Machine-learning estimates, not calculations

We ran ML-predicted r2SCAN+rVV10 on the NbAu2(11-20) (P6/mmm)/Na2O(110) (Fm-3m) interface (remark: this method failed a lab check: work of separation) and found that its interfacial work of separation is 1.8 J m⁻².
We ran ML-predicted r2SCAN+rVV10 on the Pt2Te3(0001) (R-3m)/WSi2(110) (I4/mmm) interface and found that its interfacial work of separation is 1.2 J m⁻².
We ran ML-predicted r2SCAN+rVV10 on CuZn(110) on TiSi2(010) (C54 structure) (remark: this method has passed no lab check, and failed one on pairs that react) and found that its interfacial work of separation is 2.6 J m⁻².
When the Nb5Si3(100) (I4/mcm)/ZrGeO4(001) (I41/a) interface is calculated with ML-predicted r2SCAN+rVV10 (remark: this method failed a lab check: work of separation), the interfacial work of separation is 1.8 J m⁻².
When the FePt(100) (P4/mmm)/Ni3N(10-11) (P6322) interface is calculated with ML-predicted r2SCAN+rVV10, the interfacial work of separation is 4.2 J m⁻².
When I-43d Cu15Si4(110) on Fm-3m KI(110) is calculated with ML-predicted r2SCAN+rVV10 (remark: this method failed a lab check: work of separation), the interfacial work of separation is 0.6 J m⁻².
We ran ML-predicted r2SCAN+rVV10 on K(110)/TiO2-terminated cubic perovskite-type BaTiO3(001) (remark: this method failed a lab check: a work of adhesion's change between two substrates) and found that its interfacial work of separation is 1.3 J m⁻².
When Im-3m Fe(110) on F-43m ZnS(110) is calculated with ML-predicted r2SCAN+rVV10 (remark: this method failed a lab check: work of separation), the interfacial work of separation is 1.7 J m⁻².
We ran ML-predicted r2SCAN+rVV10 on P-3m1 CaMg2As2(10-11) on P-3m1 BaMg2Sb2(0001) and found that its interfacial work of separation is 0.9 J m⁻².
We ran ML-predicted r2SCAN+rVV10 on the GaN(110) (F-43m)/Ca4As2O(101) (I4/mmm) interface and found that its interfacial work of separation is 1.4 J m⁻².
We ran ML-predicted r2SCAN+rVV10 on the Co2Si(100) (Pnma)/ZrTe(10-11) (P-6m2) interface and found that its interfacial work of separation is 3.7 J m⁻².
When the YbSi2(10-11) (P6/mmm)/InGaN2(100) (Pmc21) [wurtzite (11-20)] interface is calculated with ML-predicted r2SCAN+rVV10 (remark: this method failed a lab check: work of separation), the interfacial work of separation is 1.9 J m⁻².